At the ML-r²SCAN level, La2AuSn2 in C2/m, monoclinic shows a bulk modulus −V(∂P/∂V) of 65 GPa.

At the ML-r²SCAN+SOC level, alpha-ZrF4 shows an Eg (r2SCAN+SOC) of 5.99 eV.

At the ML-r²SCAN level, La3Ni in Imm2, orthorhombic shows a C44 of 11.5 GPa.

According to ML-r²SCAN with HSE06 band edges, a Mg vacancy defect (Vac_Mg) in Mg4P6N12Se in I-43m, cubic (in the growth that favours it most) (remark: further charges may be stable) has an E_f(q = +2, EF = E_VBM) of 3.46 eV.

At the ML-r²SCAN+U level, CuMn2(SbO4)2 in P-1, triclinic shows a DOS-weighted average phonon frequency ωav of 354 cm⁻¹.

At the ML-r²SCAN level, RuIrGaGe in F-43m, cubic shows a sound velocity vT (shear mode) of 2.29 km s⁻¹.

At the ML-r²SCAN+rVV10 level, Cs4BeSb2 in R-3m, rhombohedral shows a formation energy E_f calculated with spin–orbit coupling (SOC) of -0.55 eV per atom.

According to ML-r²SCAN, Nb2Mo2O11 in Cm has a Debye temp. of 456 K.

According to ML-r²SCAN, Se3In2Ge2 in I4_1md, tetragonal has a C66 of 19.5 GPa.

At the ML-r²SCAN level, Mn3Co2SbW2N2 in P2/m, monoclinic shows an interband contribution to ε2 at 3 eV of 17.2.

At the ML-r²SCAN and HSE06 level, Sr2F3 in C2/c shows a total infrared intensity of 1063 km/mol.

At the ML-r²SCAN level, Ca3Pt2Ge4 in C2/m, monoclinic shows an absorptive part ε2 of the complex permittivity for 633 nm light of 14.6.